Estimated by a model fitted to DFT

We ran ML-predicted HSE06 on a Mn interstitial beside a V_Si vacancy in 4H-SiC [P63mc] (remark: shallow levels aren't counted) and found that its transition level above valence band (+1/0) is 1.04 eV.
We ran ML-HSE06 on a nearest-neighbor pair of S on the N site and Mn at an Al site in wurtzite AlN and found that its binding energy (positive if they attract) (Mn_Al(-1) + S_N(0) → Mn_Al–S_N(-1)) is 0.92 eV.
We ran estimated HSE06 on Te at an O site beside Mg substituting for Hf in HfO2 [Pca21] and found that its charge-conserving binding energy for Mg_Hf(-2) + Te_O(+2) → Mg_Hf–Te_O(0) is 2.1 eV.
We ran ML-estimated HSE06 on a nearest-neighbor pair of strontium on the aluminum site and calcium substituting for aluminum in alpha-Al2O3 and found that its binding energy (positive if they attract) (Ca_Al(0) + Sr_Al(+1) → Ca_Al–Sr_Al(+1)) is 1 eV.
We ran ML-estimated HSE06 on S on the N sublattice next to a vacancy left by a missing Ga atom in wurtzite GaN and found that its pair binding energy (S_N(+1) + v_Ga(-3) → S_N–v_Ga(-2)) is 2.9 eV.